Estimated by a model fitted to DFT

crystal  functional  remark  W_sep [J/m^2]
tantalum arsenide (103) grown on barium peroxide (110)  ML-r2SCAN+rVV10  this method failed a lab check: work of separation  0.5
iron(110)/B-ended scandium diboride (11−21)  ML-r2SCAN+rVV10  this method has passed no lab check, and failed one on pairs that react  4.7